## NiPb7O12 (R-3c, rhombohedral)
ML-r²SCAN results
formation energy: -1.02 eV per atom

## In2SnO5 (Cmcm, orthorhombic), Ge_Sn
ML-r²SCAN with HSE06 band edges results
remark: further charges may be stable
transition level ε(-1/0) measured from the VBM: 3.53 eV

## CsAg2BSe3 (P3_121, trigonal)
ML-r²SCAN results
remark: without LO-TO splitting
highest phonon wavenumber at q = 0 (without LO–TO splitting): 730 1/cm

## BaCaAlTaO6 (F-43m, cubic), (110) facet, from the bulk band edges
ML-r²SCAN results
ionization potential (IP): 6.62 eV

## Li16Sn7ReTe8S16 (Fmm2, orthorhombic)
ML-HSE results
predicted band gap: 1.80 eV

## Hf3OS5 (P2_1/m, monoclinic)
ML-r²SCAN+rVV10 results
m_h: 0.93 m_e

## RbTa2Mo2Si8N16 (Cmcm, orthorhombic)
ML-r²SCAN results
modulus of rigidity: 53 GPa

## amorphous Sn82Zr18 oxynitride with 48% N
ML-r²SCAN with HSE06's shift results
remark: a learned potential made the glass; this method failed a lab check
predicted Tauc-plot optical bandgap: 2.06 eV

## Zr5Pt (Cmmm, orthorhombic)
ML-r²SCAN results
ω_p: 3.65 eV

## amorphous Fe73B15Sc12
ML-r²SCAN results
remark: a learned potential made the glass; the modulus is about 15% above a fully relaxed glass's
tensile modulus: 132 GPa

## ordered TaGe0.25Si1.75 (I2_12_12_1, orthorhombic)
ML-r²SCAN results
average linear thermal expansion coefficient at 300 K: 7.6 10⁻⁶/K

## ZnSi2PN5 (P21), neutral N vacancy, N-rich
ML-r²SCAN results
defect formation energy: 3.75 eV